Learned estimates of DFT results for possibly hypothetical materials (not calculations)

[ML-DFT-r2SCAN] BaCrCoP2 in I-4m2: volume = 19.2 Å³/atom
[ML-DFT-r2SCAN] Cu2TeBr2 in P42_12: volume = 25.5 Å³/atom
[ML-DFT-r2SCAN] Hf8CuNiRu6 in I-43m: volume = 16.8 Å³/atom
[ML-DFT-HSE06] Ag3Be6O6(InO3) in P-62m: volume = 9.82 Å³/atom